| Formula | Functional | Remark | n-SBH [eV] |
|---|---|---|---|
| TaNi2Ga on SiGe(110) | ML-r2SCAN with HSE06 band edges | this method failed a lab check | 0.62 |
| RhGe/Ge(001) metal-semiconductor junction | ML-r2SCAN with HSE06 band edges | this method failed a lab check | 0.67 |
| Pd2B on Cd2SeTe(001) | ML-r2SCAN with HSE06 band edges | this method failed a lab check | 0.12 |
| CoSi/AlGaN2(10-10) metal-semiconductor junction | ML-r2SCAN with HSE06 band edges | this method failed a lab check | 1.64 |
| NbCr2/AlP(001) metal-semiconductor junction | ML-r2SCAN with HSE06 band edges | this method failed a lab check | 0.62 |
| ErS/F-terminated diamond(110) metal-semiconductor junction | ML-r2SCAN with HSE06 band edges | this method failed a lab check; 4f levels left out | 0.83 |
| Ta2AlC/InGaAs2(110) metal-semiconductor junction | ML-r2SCAN with HSE06 band edges | this method failed a lab check | -0.33 |
| Nb3Ga/β-Ga2O3(100) metal-semiconductor junction | ML-r2SCAN with HSE06 band edges | this method failed a lab check | 0.32 |
| ScNiSi on Ge(110) | ML-r2SCAN with HSE06 band edges | this method failed a lab check | 0.43 |
| Fe3Si on Si(001), with segregated Mo | ML-r2SCAN with HSE06 band edges | this method failed a lab check | 0.53 |
| Zr2Ni on c-BN(110) | ML-r2SCAN with HSE06 band edges | this method failed a lab check | 3.19 |
| Hf2Ga3 on Ge(001) | ML-r2SCAN with HSE06 band edges | this method failed a lab check | 0.48 |
| Ni3Ge/SiGe(110) metal-semiconductor junction | ML-r2SCAN with HSE06 band edges | this method failed a lab check | 0.67 |
| TiIr/GaN(000-1) metal-semiconductor junction | ML-r2SCAN with HSE06 band edges | this method failed a lab check | 0.70 |
| MnSi/InAlAs2(110) metal-semiconductor junction | ML-r2SCAN with HSE06 band edges | this method failed a lab check | 0.42 |
| Fe/α-Ga2O3(0001) metal-semiconductor junction | ML-r2SCAN with HSE06 band edges | this method failed a lab check | 0.90 |
| MoRh3/diamond(111) metal-semiconductor junction | ML-r2SCAN with HSE06 band edges | this method failed a lab check | 4.28 |
| FePt/ZnO(10-10) metal-semiconductor junction | ML-r2SCAN with HSE06 band edges | this method failed a lab check | 0.20 |
| Ca5Ag3 on GaP(001) | ML-r2SCAN with HSE06 band edges | this method failed a lab check | 0.82 |
| ZrNi2Ga on ZnSe(001) | ML-r2SCAN with HSE06 band edges | this method failed a lab check | 0.88 |
| Ti3Au/GaN(000-1) metal-semiconductor junction | ML-r2SCAN with HSE06 band edges | this method failed a lab check | 0.64 |
| Ti3Pd5/Si(111) metal-semiconductor junction | ML-r2SCAN with HSE06 band edges | this method failed a lab check | 0.51 |
| CaAu5/ZnO(10-10) metal-semiconductor junction | ML-r2SCAN with HSE06 band edges | this method failed a lab check | -0.15 |
| ScPt/AlGaN2(10-10) metal-semiconductor junction | ML-r2SCAN with HSE06 band edges | this method failed a lab check | 1.68 |